# Neural-network predictions for known or invented materials

[ML-r2SCAN+rVV10] glassy Ta-doped Al₂O₃ (20 cation % Ta) (remark: a learned potential made the glass): Young's modulus E = 146 GPa
[ML-r2SCAN+rVV10] AlF₃(0001) [R-3c]/Au(100) [Fm-3m] stack, lattice match 3 (remark: this method failed a lab check): work of separation per unit area = 0.52 J m⁻²
[ML-r2SCAN+rVV10] triclinic Rb₂ZrTe₂Se (#2): shear modulus μ = 6.7 GPa
[ML-r2SCAN+rVV10] glassy Na-Ge-O (cation ratio Na:Ge = 58:42) (remark: a learned potential made the glass): energy of formation = -1.91 eV per atom
[ML-r2SCAN with HSE06 band edges] ZrGe on α-Ga2O3(0001) (remark: this method failed a lab check): φBn = 0.24 eV
[ML-r²SCAN] orthorhombic YCuO₃(110) slab (#62), from the bulk band edges: ionization potential = 6.52 eV
[ML-r²SCAN] triclinic KAgMg₃O₄(10-1) slab (#2): ionization potential = 3.64 eV
[ML-r²SCAN] monoclinic SrZn₂Cu₂ (#12): plasma frequency ωp = 5.27 eV